Surrogate-model predictions

Within surrogate HSE06, the B-on-Hf substitution and the Sn-on-Hf substitution side by side in monoclinic HfO2 is found to have a defect-pair binding energy for B_Hf(-1) + Sn_Hf(-2) → B_Hf–Sn_Hf(-3) of 0.54 eV.
Substitutional Ga on the Si site and the W_Hf substitutional defect on neighbouring sites in HfSiO4 (I41/amd) was studied in surrogate HSE06, where its energy gain upon Ga_Si(-1) + W_Hf(-2) → Ga_Si–W_Hf(-3) equals -0.5 eV.